Every entry in this file is a machine-learned estimate of what the listed functional would return, not a calculated or measured result. Some random noise has been added.

With the surrogate r2SCAN functional, the energy of segregation (dopant at the optimal interface site minus dopant in the semiconductor) for amorphous Dy2O3 on SiGe(001) with substitutional Bi at the interface (remark: an idealized interface; a learned potential made the glass) works out to -0.5 eV.
For Al on the Si sublattice at the interface of Si(001) with an overlayer of amorphous Ho2Si2O7 (remark: an idealized interface; a learned potential made the glass), surrogate r2SCAN gives the segregation energy (dopant energy at the best interface site minus that inside the semiconductor) as about -0.61 eV.
Method: surrogate r2SCAN; property: interfacial dopant segregation energy; structure: P on a host lattice site in the interfacial region of GdSi/SiGe(110) (remark: an idealized interface); value: about -0.8 eV.
Modelling a single O interstitial at the interface of Pt2Ge on Ge(001) (remark: an idealized interface) with surrogate r2SCAN, one finds that the dopant segregation energy (best interface site relative to the semiconductor interior, negative if the interface is preferred) is about -0.6 eV.
For reference, the surrogate r2SCAN segregation energy (dopant energy at the best interface site minus that inside the semiconductor) for one vanadium atom in an interstitial position where Mo3Si meets Si(111) (remark: an idealized interface) is -1.6 eV.
If you need the segregation energy per dopant atom for C substituting for Ge at the Ge(111) face beneath a layer of Gd3Si5 (AlB2 type with ordered vacancies) (remark: an idealized interface), surrogate r2SCAN gives about -0.46 eV.
Estimated segregation energy (final minus initial energy as the dopant leaves the semiconductor interior for the best interface site) for an extra S atom between lattice sites at the amorphous Zr0.7La0.3O1.85/Si(001) interface (remark: an idealized interface; a learned potential made the glass) (surrogate r2SCAN): -1.76 eV.
At the surrogate r2SCAN level, the energy of segregation (dopant at the optimal interface site minus dopant in the semiconductor) for Ir2Si on Ge(111) with Sn on the Ge sublattice at the interface (remark: an idealized interface) is -0.4 eV.
We consider S on a host lattice site at the buried interface of amorphous Y0.8Al0.2O1.5-covered Si(001) (remark: an idealized interface; a learned potential made the glass), for which the surrogate r2SCAN interface segregation energy (referenced to the dopant inside the semiconductor, negative if the best interface site attracts it) is about -1.2 eV.
For substitutional P on the Si site at the buried interface of Sb-covered Si(111) (remark: an idealized interface), the surrogate r2SCAN interfacial segregation energy (energy at the preferred interface site, taking the semiconductor interior as zero) is -0.4 eV.
Note that the surrogate r2SCAN minimum segregation energy (interface minus semiconductor interior, at the most favourable site) for Li at an interstitial site at the buried interface of PdSi-covered Si(110) (remark: an idealized interface) is -0.4 eV.
Note on the Hf3Si2 (U3Si2 type)/Si(001) interface with an interstitial Pt atom (remark: an idealized interface): best-site segregation energy (interface minus semiconductor interior) with surrogate r2SCAN is -1.8 eV.
The segregation energy (final minus initial energy as the dopant leaves the semiconductor interior for the best interface site) for an interstitial Hf atom at the buried interface of V3Ge-covered SiGe(110) (remark: an idealized interface), according to surrogate r2SCAN, is about -2.8 eV.
In the case of an interstitial O atom at an interface site in the MoSi2 (MoSi2 type)/Ge(110) stack (remark: an idealized interface), the interface segregation energy from surrogate r2SCAN is -1.0 eV.
Density functional theory with surrogate r2SCAN puts the interfacial segregation energy (energy at the preferred interface site, taking the semiconductor interior as zero) for substitutional N on the Si site at the plane of contact between Y2Au and SiGe(110) (remark: an idealized interface) at -4.8 eV.
According to surrogate r2SCAN, the bulk-to-interface transfer energy (dopant energy at the best interface site minus that in the semiconductor) for an interstitial W atom at the interface that Ge(001) forms with Hf2Ni (remark: an idealized interface) equals -2.7 eV.
Estimated segregation energy per dopant atom for As at a site normally held by Si at the junction of TaCr2 and Si(111) (remark: an idealized interface) (surrogate r2SCAN): about -0.9 eV.
We report the surrogate r2SCAN segregation energy for the amorphous Al2Ti2O7/Si(001) heterointerface hosting P on the Si sublattice (remark: an idealized interface; a learned potential made the glass) as -0.5 eV.
